# Learned estimates of DFT results for materials that may not exist (not first-principles results)

Ge4Te3S in R3m by ML-HSEsol => estimated minimum direct energy gap 0.63 eV
K5H4Cl in Immm by ML-r2SCAN+rVV10 => estimated minimum direct energy gap 4.06 eV
Se30H28Cl2N4O2Pt in P-1 by ML-r2SCAN+rVV10 => estimated minimum direct energy gap 1.55 eV
(NH4)2Si7O15 in C2/c by ML-r²SCAN => estimated minimum direct energy gap 5.94 eV
LaK2BiO2S2 in P4mm by ML-r²SCAN => estimated minimum direct energy gap 2.05 eV
Ba3Mg3Sn2Ge2O14 in P1 by ML-r²SCAN => estimated minimum direct energy gap 3.50 eV
CuPt2TiO7 in P-1 by ML-HSE06 => estimated minimum direct energy gap 2.56 eV
Ca3Si9Ni2Ge7O36 in Cc by ML-r²SCAN => estimated minimum direct energy gap 1.77 eV
Si6O9(BO3)N in P-6 by ML-r²SCAN => estimated minimum direct energy gap 5.76 eV
BiAl3Te6 in P-31c by ML-r2SCAN+rVV10 => estimated minimum direct energy gap 1.70 eV
SmScBi2O6 in P-1 by ML-HSE06 (remark: 4f levels left out) => estimated minimum direct energy gap 3.92 eV
1:2 ordered perovskite barium magnesium tantalate by ML-r²SCAN => estimated minimum direct energy gap 4.00 eV